Values estimated by a neural network (not first-principles results):

GaAs0.875P0.125/In0.75Ga0.25P on Al0.8125Ga0.1875P(001) was studied in ML-HSE06 + spin-orbit coupling (remark: this method failed a lab check), where its VBM of the first layer relative to the second layer equals 0.3 eV.
Within ML-HSE06 + spin-orbit coupling, the interface of InGaP (68.75% In) with AlP on GaAs(001) (remark: this method failed a lab check) is found to have a VBM of the first layer relative to the second layer of 0.5 eV.
the interface of In0.125Al0.3125Ga0.5625As with Si on Hg0.1875Mg0.8125S(110) was studied in ML-HSE06 + spin-orbit coupling (remark: this method failed a lab check), where its VBM of the first layer relative to the second layer equals -0.1 eV.
InSb/In0.9375Ga0.0625As0.5P0.5 on InP(001) was studied in ML-HSE06 + spin-orbit coupling (remark: this method failed a lab check), where its VBM of the first layer relative to the second layer equals 1.3 eV.
Within ML-HSE06 + spin-orbit coupling, the interface of CdSe with Zn0.125Cd0.5Mg0.375S on Ge0.9375Sn0.0625(110) (remark: this method failed a lab check) is found to have a VBM of the first layer relative to the second layer of 1.2 eV.
the interface of InAlP (18.75% In) with In0.3125Al0.625Ga0.0625As on GaAs(001) was studied in ML-HSE06 + spin-orbit coupling (remark: this method failed a lab check), where its VBM of the first layer relative to the second layer equals -0.6 eV.
Al0.125Ga0.875Sb/In0.125Al0.6875Ga0.1875Sb on GaSb(001) was studied in ML-HSE06 + spin-orbit coupling (remark: this method failed a lab check), where its VBM of the first layer relative to the second layer equals 0.2 eV.
Within ML-HSE06 + spin-orbit coupling, the interface of ZnCdSe (43.75% Zn) with ZnTe on GaSb(110) (remark: this method failed a lab check) is found to have a VBM of the first layer relative to the second layer of -0.7 eV.
Within ML-HSE06 + spin-orbit coupling, the interface of Zn0.1875Cd0.8125S0.625Se0.375 with SiGe (46.875% Ge) on GaAs0.625P0.375(001) (remark: this method failed a lab check) is found to have a VBM of the first layer relative to the second layer of -1.2 eV.
Within ML-HSE06 + spin-orbit coupling, the interface of Al0.125Ga0.875As0.75Sb0.25 with In0.5Ga0.5As0.1875P0.8125 on In0.25Al0.75As(110) (remark: this method failed a lab check) is found to have a VBM of the first layer relative to the second layer of 0.5 eV.
the interface of Ge with SiGe (71.875% Ge) on GaAs(001) was studied in ML-HSE06 + spin-orbit coupling (remark: this method failed a lab check), where its VBM of the first layer relative to the second layer equals 0.2 eV.
the interface of ZnCdSe (56.25% Zn) with ZnMgSe (56.25% Zn) on InAs(001) was studied in ML-HSE06 + spin-orbit coupling (remark: this method failed a lab check), where its VBM of the first layer relative to the second layer equals 0.3 eV.
the interface of In0.9375Ga0.0625As0.9375Sb0.0625 with In0.3125Al0.25Ga0.4375As0.75Sb0.25 on GaAs(110) was studied in ML-HSE06 + spin-orbit coupling (remark: this method failed a lab check), where its VBM of the first layer relative to the second layer equals 0.1 eV.
Within ML-HSE06 + spin-orbit coupling, the interface of AlGaP (18.75% Al) with GaAsSb (25% Sb) on GaAs(001) (remark: this method failed a lab check) is found to have a VBM of the first layer relative to the second layer of -0.8 eV.
Within ML-HSE06 + spin-orbit coupling, the interface of InSb with ZnMgTe (25% Zn) on CdTe(110) (remark: this method failed a lab check) is found to have a VBM of the first layer relative to the second layer of 1.3 eV.
the interface of In0.3125Al0.5625Ga0.125N with AlGaN (56.25% Al) on Al0.6875Ga0.3125N(0001) was studied in ML-HSE06 + spin-orbit coupling (remark: this method failed a lab check), where its VBM of the first layer relative to the second layer equals 0.5 eV.
Within ML-HSE06 + spin-orbit coupling, the interface of GaAsSb (62.5% Sb) with In0.375Ga0.625As0.9375P0.0625 on InP(001) (remark: this method failed a lab check) is found to have a VBM of the first layer relative to the second layer of 0.5 eV.
the interface of HgZnS (68.75% Hg) with ZnSSe (87.5% Se) on GaAs(001) was studied in ML-HSE06 + spin-orbit coupling (remark: this method failed a lab check), where its VBM of the first layer relative to the second layer equals 0.0 eV.
Within ML-HSE06 + spin-orbit coupling, GaP/Al0.6875Ga0.3125As0.75Sb0.25 on GaAs0.1875P0.8125(110) (remark: this method failed a lab check) is found to have a VBM of the first layer relative to the second layer of -0.8 eV.
the interface of ZnCdTe (31.25% Zn) with CdTe on InSb(110) was studied in ML-HSE06 + spin-orbit coupling (remark: this method failed a lab check), where its VBM of the first layer relative to the second layer equals 0.0 eV.
the interface of InGaP (93.75% In) with In0.6875Ga0.3125As0.5625P0.4375 on InP(110) was studied in ML-HSE06 + spin-orbit coupling (remark: this method failed a lab check), where its VBM of the first layer relative to the second layer equals -0.3 eV.
the interface of In0.125Ga0.875As0.0625P0.9375 with Al0.5Ga0.5As0.0625P0.9375 on Ge(110) was studied in ML-HSE06 + spin-orbit coupling (remark: this method failed a lab check), where its VBM of the first layer relative to the second layer equals 0.2 eV.
the interface of InGaAs (25% In) with InP on GaSb(001) was studied in ML-HSE06 + spin-orbit coupling (remark: this method failed a lab check), where its VBM of the first layer relative to the second layer equals 0.5 eV.
Within ML-HSE06 + spin-orbit coupling, the interface of In0.8125Ga0.1875As0.9375Sb0.0625 with InAlAs (25% In) on GaAs(001) (remark: this method failed a lab check) is found to have a VBM of the first layer relative to the second layer of 0.7 eV.